Estimates, from a fitted model

ML-estimated thermal conductivity [W m⁻¹ K⁻¹]:
NiAs3 16.2
Lu2S0.2Te2.8 1.10
GaOCl 6.4
V6C4.94N0.06 21.4
CaC2Se2(OI)6 1.17
NbYb3O7 1.59
ZnKCl3 (space group Pm-3m, #221) 1.25
Yb0.77Sc1.23Si2O7 5.1
Ca0.66Sr0.34F2 4.00
Cr3Mg3As6P2 2.30
AgGa0.8In0.2Te2 (space group I-42d) 1.13
Fe2.5H0.5N 9.4
SmIG (Fe5Sm3O12) 5.1
TaGaFe2 15.4
ZrSrSe3 0.94
Ga5Sb3Te3 3.94
CoCl 3.85
BeCO3 9.2
CoZn2P3O11 2.70
Sr2CdH2S2O10 1.24
LuO3Ir 6.2
Ga2Cd2S5 2.13
OsGa2 7.7
Sm2SrGeS6 0.99